Machine-learning estimates for materials that may not exist (not simulated directly).

Calculations on RuGa₄Zn₉Ti₂Sc₃ in P3m1 with ML-DFT (r2SCAN) yield an imaginary part of the interband dielectric function at 2 eV of 22.8.
Calculations on MoNbTa₂ in Pmc2₁ with ML-DFT (r2SCAN) yield an imaginary part of the interband dielectric function at 2 eV of 19.9.
With ML-DFT (r2SCAN), we obtain for SrMo2Si2 in I4/mmm an imaginary part of the interband dielectric function at 2 eV of 20.0.
With ML-DFT (r2SCAN), we obtain for Co₃V₅Y in Pmma an imaginary part of the interband dielectric function at 2 eV of 30.1.